According to ML-DFT (r2SCAN), C8H14O5 in P21 has an electronic permittivity of 2.3.